Values estimated by a neural network for known or invented materials (not first-principles results):

Q: What does ML-r²SCAN+rVV10 give for Pm-3m ScAl3(111) on P63mc ZnO(0001)A?
A: The shortest nearest-neighbour distance across the interface is 1.81 Å.

Task: estimate the ML-r²SCAN+rVV10 result for the hexagonal K3Bi(0001)/orthorhombic ScAlN2(100) [wurtzite (11-20)] interface.
Answer: shortest nearest-neighbour distance across the interface 2.67 Å

Task: estimate the ML-r²SCAN+rVV10 result for the tetragonal Sr3SiO5(101)/orthorhombic Ba2PdF6(100) interface.
Answer: shortest nearest-neighbour distance across the interface 2.24 Å

Q: What does ML-r²SCAN+rVV10 give for P63/mmc Mg(0001) on P-3m1 La2O2S(0001)?
A: The shortest nearest-neighbour distance across the interface is 2.05 Å.

Q: What does ML-r²SCAN+rVV10 give for the hexagonal TiB2(0001)/cubic LaRh2(111) interface?
A: The shortest nearest-neighbour distance across the interface is 2.25 Å.

Q: What does ML-r²SCAN+rVV10 give for the hexagonal Ti2AlN(0001)/monoclinic As2Se3(010) interface?
A: The shortest nearest-neighbour distance across the interface is 2.42 Å.

Q: What does ML-r²SCAN+rVV10 give for the cubic CsBr(100)/PdO2(100) (P42/mnm) interface?
A: The shortest nearest-neighbour distance across the interface is 2.62 Å.

Task: estimate the ML-r²SCAN+rVV10 result for I4/mmm Sr2TiO4(001) on Fm-3m GeTe(100).
Answer: shortest nearest-neighbour distance across the interface 1.84 Å

Task: estimate the ML-r²SCAN+rVV10 result for Fm-3m NaCl(110) on Fm-3m SrTe(100).
Answer: shortest nearest-neighbour distance across the interface 3.00 Å

Task: estimate the ML-r²SCAN+rVV10 result for the cubic ScF3(110)/cubic SmRh(110) interface.
Answer: shortest nearest-neighbour distance across the interface 2.27 Å

Q: What does ML-r²SCAN+rVV10 give for the cubic SiGe(110)/tetragonal AgGaS2(101) interface?
A: The shortest nearest-neighbour distance across the interface is 2.19 Å.

Task: estimate the ML-r²SCAN+rVV10 result for the cubic Au(111)/cubic PbTe(100) interface.
Answer: shortest nearest-neighbour distance across the interface 2.81 Å

Task: estimate the ML-r²SCAN+rVV10 result for the cubic SiC2N4(100)/monoclinic ZrS3(001) interface.
Answer: shortest nearest-neighbour distance across the interface 2.01 Å

Task: estimate the ML-r²SCAN+rVV10 result for the tetragonal PaAs2(001)/tetragonal PbTiO3(100) interface.
Answer: shortest nearest-neighbour distance across the interface 2.42 Å

Task: estimate the ML-r²SCAN+rVV10 result for R3m BaTiO3(11-20) on I-42m Cu2CdSnTe4(101).
Answer: shortest nearest-neighbour distance across the interface 2.03 Å

Q: What does ML-r²SCAN+rVV10 give for the rhombohedral RbYS2(0001)/trigonal SrMg2Sb2(0001) interface?
A: The shortest nearest-neighbour distance across the interface is 3.71 Å.

Q: What does ML-r²SCAN+rVV10 give for the hexagonal Tl(10-10)/cubic NaBr(100) interface?
A: The shortest nearest-neighbour distance across the interface is 3.44 Å.

Task: estimate the ML-r²SCAN+rVV10 result for I41/amd Zr9S2(101) on Fddd Sc2S3(001).
Answer: shortest nearest-neighbour distance across the interface 2.52 Å

Task: estimate the ML-r²SCAN+rVV10 result for the hexagonal BeO(11-20)/cubic Si(100) interface, lattice match 4.
Answer: shortest nearest-neighbour distance across the interface 1.81 Å

Task: estimate the ML-r²SCAN+rVV10 result for the cubic Ag(100)/tetragonal Ga2AsP(100) [zincblende (110)] interface.
Answer: shortest nearest-neighbour distance across the interface 2.50 Å

Q: What does ML-r²SCAN+rVV10 give for the tetragonal CuInS2(101)/trigonal InSiTe3(0001) interface?
A: The shortest nearest-neighbour distance across the interface is 2.79 Å.

Task: estimate the ML-r²SCAN+rVV10 result for the orthorhombic CaTiO3(001)/rhombohedral GdInO3(11-20) interface.
Answer: shortest nearest-neighbour distance across the interface 1.99 Å

Task: estimate the ML-r²SCAN+rVV10 result for the hexagonal Tc(10-11)/tetragonal Bi2O2Te(103) interface.
Answer: shortest nearest-neighbour distance across the interface 2.02 Å

Q: What does ML-r²SCAN+rVV10 give for the cubic TiRu(110)/orthorhombic GeF2(011) interface?
A: The shortest nearest-neighbour distance across the interface is 1.99 Å.